Estimates for ideal, clean interfaces

NiGe (101)/CrO₂ (110) junction by surrogate r²SCAN+rVV10 => work per unit area to separate the interface into two free surfaces 1.55 J/m²
Co₂B (211)/Mo (100) junction by surrogate r²SCAN+rVV10 => work per unit area to separate the interface into two free surfaces 5.25 J/m²
Pm-3m Pd3Sn(111) on Fm-3m YSe(100) by surrogate r²SCAN+rVV10 => work per unit area to separate the interface into two free surfaces 1.93 J/m²
β-W (110)/LiNbO₂ (0001) junction by surrogate r²SCAN+rVV10 (remark: this method failed a lab check: work of separation) => work per unit area to separate the interface into two free surfaces 1.3 J/m²
Rh (111) bonded to VB (111) (CrB type) by surrogate r²SCAN+rVV10 (remark: this method has passed no lab check, and failed one on pairs that react) => reversible work per unit area to separate the interface into two free surfaces 5.15 J/m²
Fe (110) bonded to Ta₂C (011̄1) (anti-CdI2 type) by surrogate r²SCAN+rVV10 (remark: this method has passed no lab check, and failed one on pairs that react) => reversible work per unit area to separate the interface into two free surfaces 4.34 J/m²
Fd-3m MgCu2(100) on I4/mmm In(110) by surrogate r²SCAN+rVV10 => work per unit area to separate the interface into two free surfaces 2.12 J/m²
HfSi (001)/TlInS₂ (0001) junction by surrogate r²SCAN+rVV10 (remark: this method failed a lab check: work of separation) => work per unit area to separate the interface into two free surfaces 1.19 J/m²